Learned estimates of DFT results for real and hypothetical materials

Calculations on WBaS$_4$ (I4$_1$/a) with ML-G0W0 with spin-orbit coupling yield a predicted band gap of 2.87 eV.

With ML-HSE06, we obtain for Sc3O4F (C2/c) a predicted band gap of 5.97 eV.

Calculations on BiSr$_3$P (Pnma) with ML-HSE06 yield a predicted band gap of 1.23 eV.

Calculations on S2NiGeO4 (C2/m) with ML-HSE06 yield a predicted band gap of 2.27 eV.